Estimates from a network trained on simulations for possibly hypothetical materials.

When LaSi3O2 (P-3m1, no. 164) is calculated with ML-r2SCAN shifted to the HSE06 gap, the predicted absorption onset energy minus bandgap is 0.508 eV.
We ran ML-r²SCAN on RhPd6CuZr4Mg6 (Immm, no. 71) and found that its width of the energy range where the principal components of Re ε differ in sign is 0.000 eV.
When In2ZnIr2RhLa3 (Amm2, no. 38) is calculated with ML-r²SCAN, the minimum unscreened ħω_p over polarizations is 2.58 eV.
When Rh12CuC6 (Pc, no. 7) is calculated with ML-r²SCAN, the interconnect figure of merit ρλ is 17.5 ×10⁻¹⁶ Ω m².
When Pd8AgSr2 (P4/mmm, no. 123) is calculated with ML-r²SCAN, the ⟨ε2^inter⟩ (800–2500 nm) is 30.9.
We ran ML-r2SCAN+U on KCrMg30O32 (P4/mmm, no. 123) and found that its energy offset ΔE to the next same-spin valence band is 0.053 eV.
When Y7Mg8TiOF39 (Fmm2) is calculated with ML-r2SCAN shifted to the HSE06 gap, the zero-frequency electronic refractive index is 1.463.
When NbSrSi (P4/nmm, no. 129) is calculated with ML-PBEsol, the theoretical density is 4.56 g cm⁻³.
When Zn3Sr7 (Amm2, no. 38) is calculated with ML-r²SCAN, the rms Fermi velocity ⟨v_F²⟩^(1/2) is 2.70 ×10⁵ m/s.
When TiCr2SnO6 (R-3) is calculated with ML-r2SCAN+U, the elastic tensor component C12 is 124 GPa.
We ran ML-r2SCAN+rVV10 on CdK4Br6 (R-3c, no. 167) and found that its density-of-states mass of conduction electrons is 0.42 m0.
When antisite N on the Sb sublattice (N(Sb)) in Sb2B3N3TeI (R32, no. 155) is calculated with ML-HSE06 (remark: further charges may be stable), the charge-state transition level (+/0) under the CBM is 1.25 eV.